ZrBGa<sub>4</sub> (space group F-43m) by ML-r2SCAN → ħω_p 5.78 eV
RbAg<sub>3</sub>S<sub>2</sub> (space group R-3m) by ML-r2SCAN → electronic contribution to the dielectric constant from r2SCAN 5.04
Mo3N2 (space group P-3m1), (10-11) surface by ML-r²SCAN+D4 → electron work function 4.40 eV
CsTi<sub>2</sub>As<sub>2</sub>O (space group Pmmn) by ML-HSE06 → predicted VBM–CBM gap 0.00 eV
NiAl(110) on top of MgTiO<sub>3</sub>(10−14) by ML-r²SCAN+rVV10 with HSE06 band edges → electron barrier height 1.00 eV
cubic SrTe(100)/tetragonal PbTiO<sub>3</sub>(100) heterostructure by ML-r²SCAN+rVV10 with HSE06 band edges → E<sub>v</sub>(SrTe) - E<sub>v</sub>(PbTiO<sub>3</sub>) 2.02 eV
NiP<sub>3</sub>O<sub>9</sub> (space group Pbcm) by ML-r²SCAN+U → formation energy per atom -2.06 eV atom⁻¹
SmMgSi (space group I4/mmm) by ML-r2SCAN (remark: without LO-TO splitting) → highest-frequency Γ mode without LO–TO splitting 323 cm⁻¹
Li2MgZnP2 (space group P-4m2) by ML-r2SCAN → average LTC at room temperature excluding isotope scattering, from r2SCAN Boltzmann transport calculations 4.7 W/(m K)
Ce<sub>2</sub>Y<sub>3</sub>Tl<sub>2</sub>Hg<sub>3</sub>Se<sub>10</sub> (space group P1) by ML-r²SCAN+rVV10 (remark: without LO-TO splitting) → highest-frequency Γ mode without LO–TO splitting 213 cm⁻¹
amorphous TaYAlZrO<sub>x</sub> (Ta:Y:Al:Zr = 63:15:14:8) by ML-r²SCAN+rVV10 (remark: a learned potential made the glass) → per-atom formation energy -3.22 eV atom⁻¹
amorphous AlTaSiLaO<sub>x</sub> (Al:Ta:Si:La = 47:35:13:5) by ML-HSE06 (remark: a learned potential made the glass) → predicted E<sub>gap</sub> (incl. tail states) 5.03 eV
Re (space group P6<sub>3</sub>/mmc), dilute limit of Si doping by ML-r2SCAN → solution energy referenced to the solute's elemental chemical potential 0.02 eV
orthorhombic V<sub>2</sub>MoO<sub>8</sub>(010)/monoclinic GdTaO<sub>4</sub>(001) heterostructure by ML-r²SCAN+rVV10 with HSE06 band edges (remark: 4f levels left out) → E<sub>v</sub>(V<sub>2</sub>MoO<sub>8</sub>) - E<sub>v</sub>(GdTaO<sub>4</sub>) 0.43 eV
tetragonal NaMgAs(101)/orthorhombic LaRh(001) junction by ML-r²SCAN+rVV10 (remark: this method failed a lab check) → work per unit area to separate the interface into two free surfaces 1.32 J m-2
interface between a-Ti<sub>0.6</sub>Si<sub>0.4</sub>O<sub>2</sub> and 3C-SiC by ML-r²SCAN with hybrid band edges (remark: a learned potential made the glass; this method failed a lab check) → conduction-band offset ΔE<sub>c</sub> (Ti<sub>0.6</sub>Si<sub>0.4</sub>O<sub>2</sub> minus 3C-SiC) 1.47 eV
B<sub>3</sub>NbO<sub>7</sub> (space group P-1) by ML-r2SCAN → electronic contribution to the dielectric constant 3.61
Sc<sub>2</sub>CrNb<sub>3</sub> (space group C2) by ML-r2SCAN → shear modulus 32.3 GPa
MgIn2GeP4 (space group I-42m), (001) surface by ML-r²SCAN+rVV10 → VBM depth below vacuum 5.23 eV
CsTaPSeS<sub>2</sub> (space group C2/m) by ML-r²SCAN+rVV10 → electron effective mass m* 1.21 m₀
Ba<sub>5</sub>Zn<sub>2</sub>NiPd<sub>2</sub> (space group I-4m2) by ML-r²SCAN+rVV10 → ħω_p 2.15 eV
Mo3Ga on ZnO(000-1) by ML-r²SCAN with HSE06 band edges (remark: this method failed a lab check) → electron barrier height 0.06 eV
Sc<sub>2</sub>Mo<sub>3</sub>N<sub>20</sub> (space group P2<sub>1</sub>/m), (012) face by ML-r2SCAN → specific surface energy 0.31 J m-2
ordered KMg<sub>0.5</sub>Cd<sub>0.5</sub>Te<sub>1.5</sub>Se<sub>0.5</sub> (space group P6<sub>3</sub>mc) by ML-r2SCAN → effective mass (holes) 1.05 m₀
Cs<sub>2</sub>PO<sub>3</sub>F (space group Pnma) by ML-r2SCAN → B<sub>0</sub> 24.0 GPa
TiNbAlC (space group P-6m2) by ML-r2SCAN → B<sub>0</sub> 167 GPa
Hf2TaSi2 (space group P4/mbm) by ML-r2SCAN → shear modulus 123 GPa
Mg<sub>4</sub>In<sub>3</sub>Ga<sub>2</sub> (space group C2/m) by ML-r2SCAN → predicted VBM–CBM gap 0.00 eV
Ba2BiInS5 (space group Cmc21), F on S's site by ML-DD-RSH-CAM (remark: further charges may be stable) → (+/0) defect level above the top of the valence band 2.33 eV
YB<sub>2</sub>C (space group P4<sub>2</sub>/mbc), (210) face by ML-r2SCAN → specific surface energy 1.79 J m-2
PdP (space group Cmc2<sub>1</sub>) by ML-r2SCAN → B<sub>0</sub> 137 GPa
Ca<sub>4</sub>MgPdZn<sub>2</sub> (space group I4/mcm) by ML-r2SCAN → predicted VBM–CBM gap 0.00 eV